Machine-learning estimates, not calculations

* TiO2 (P42/mnm), Ta migration by the interstitial mechanism, rutile, charge +2: estimated DFT (r2SCAN) migration barrier 1.84 eV
* wurtzite zinc(II) oxide, Vac<sub>Zn</sub>-mediated Ge<sub>Zn</sub> diffusion, neutral charge state: ML-hybrid DFT (HSE06) migration barrier 1.77 eV
* zincblende zinc telluride, silicon hopping between interstitial positions, 2+ charge state: ML-DFT (r2SCAN) migration barrier 0.79 eV
* rhombohedral lithium tantalate, argon hopping between interstitial positions, neutral charge state: ML-estimated DFT (r2SCAN) migration barrier 1 eV
* wurtzite gallium(III) nitride, manganese hopping between interstitial positions, neutral charge state: estimated DFT (r2SCAN) migration barrier 0.93 eV
* rhombohedral yttrium oxyfluoride, antimony hopping between interstitial positions, 1- charge state: estimated hybrid DFT (HSE06) migration barrier 1.17 eV
* zincblende gallium(III) phosphide, arsenic hopping between interstitial positions, 1- charge state: estimated DFT (r2SCAN) migration barrier 0.81 eV
* diamond-cubic germanium, magnesium hopping between interstitial positions, neutral charge state: estimated hybrid DFT (HSE06) migration barrier 1.11 eV